Estimated by a model fitted to DFT

Calculations on Fm-3m Th(111) on Pnma Co2Si(100) with surrogate r²SCAN+rVV10 yield a work of separation W_sep of 4.52 J/m².
With surrogate r²SCAN+rVV10, we obtain for a P-43m Cu3NbSe4(100)/I4/mmm XeF2(101) junction a work of separation W_sep of 0.42 J/m².
Calculations on a P-3m1 Sc2C(10-10)/I-42d CuInSe2(103) junction with surrogate r²SCAN+rVV10 (remark: this method failed a lab check: work of separation) yield a work of separation W_sep of 2.59 J/m².
Calculations on a Cmcm TaB(111)/Fm-3m SrSe(100) junction with surrogate r²SCAN+rVV10 (remark: this method failed a lab check: work of separation) yield a work of separation W_sep of 1.13 J/m².
Calculations on P63/m Nb3Se4(10-10) on Fm-3m CaO(100) with surrogate r²SCAN+rVV10 (remark: this method failed a lab check: work of separation) yield a work of separation W_sep of 1.2 J/m².
Calculations on an I4_1md NbP(001)/Pnma PdSi(101) junction with surrogate r²SCAN+rVV10 yield a work of separation W_sep of 3.68 J/m².
With surrogate r²SCAN+rVV10, we obtain for a P6_3/mmc AuSn(0001)/C2/m NbTe2(20-1) junction a work of separation W_sep of 0.9 J/m².
Calculations on a Pbam Ru5Si3(110)/P6_3/mmc Zn(0001) junction with surrogate r²SCAN+rVV10 yield a work of separation W_sep of 3.08 J/m².
Calculations on Sr(001) on MgO(110) (rock salt structure) with surrogate r²SCAN+rVV10 (remark: this method failed a lab check: a work of adhesion's change between two substrates) yield a work of separation W_sep of 1.46 J/m².
With surrogate r²SCAN+rVV10, we obtain for a P-3m1 Ta2C(01-11)/Im-3m V(110) junction a work of separation W_sep of 4.76 J/m².
Calculations on a Pnma LaGaO3(001)/P6_3mc ZnO(11-20) junction with surrogate r²SCAN+rVV10 yield a work of separation W_sep of 1.46 J/m².
With surrogate r²SCAN+rVV10, we obtain for a P4/mmm NbIr(101)/P-3m1 Nd2O2Se(01-11) junction (remark: this method failed a lab check: work of separation) a work of separation W_sep of 1.63 J/m².
Calculations on a Fd-3m ZnGa2O4(100)/I-42d CdGeAs2(100) junction with surrogate r²SCAN+rVV10 yield a work of separation W_sep of 1.43 J/m².
With surrogate r²SCAN+rVV10, we obtain for a R-3m HgIn(01-12)/P4_2/mnm MoO2(001) junction a work of separation W_sep of 1.2 J/m².
Calculations on a Fd-3m MgCu2(110)/Cmcm HfSi2(010) junction with surrogate r²SCAN+rVV10 yield a work of separation W_sep of 3.41 J/m².
Calculations on a Fm-3m Rh(111)/P3_221 SiO2(01-11) junction with surrogate r²SCAN+rVV10 (remark: this method failed a lab check: work of separation) yield a work of separation W_sep of 1.85 J/m².
With surrogate r²SCAN+rVV10, we obtain for a Pnma SrRuO3(010)/Pnma IrGe(011) junction a work of separation W_sep of 1.77 J/m².
With surrogate r²SCAN+rVV10, we obtain for a C2/c Cu6Sn5(001)/P4/mmm K2PtCl4(201) junction (remark: this method failed a lab check: work of separation) a work of separation W_sep of 0.39 J/m².
Calculations on the V(110)–SrF2(110) interface with surrogate r²SCAN+rVV10 (remark: this method failed a lab check: a work of adhesion's change between two substrates) yield a work of separation W_sep of 0.84 J/m².
Calculations on a P6/mmm ZrB2(10-11)/P6/mmm TaB2(10-12) junction with surrogate r²SCAN+rVV10 yield a work of separation W_sep of 3.18 J/m².
With surrogate r²SCAN+rVV10, we obtain for Ta(110) on Si-ended Mo3Si(110) (A15 structure) (remark: this method has passed no lab check, and failed one on pairs that react) a work of separation W_sep of 4.31 J/m².
With surrogate r²SCAN+rVV10, we obtain for a Pm-3m ScPt3(100)/I4_1/amd YSi2(001) junction a work of separation W_sep of 5.29 J/m².
Calculations on the Ir(001)–OsB2(110) interface with surrogate r²SCAN+rVV10 (remark: this method has passed no lab check, and failed one on pairs that react) yield a work of separation W_sep of 5.05 J/m².
Calculations on a P4_2/mnm RuO2(100)/Pnma K2SO4(001) junction with surrogate r²SCAN+rVV10 (remark: this method failed a lab check: work of separation) yield a work of separation W_sep of 0.38 J/m².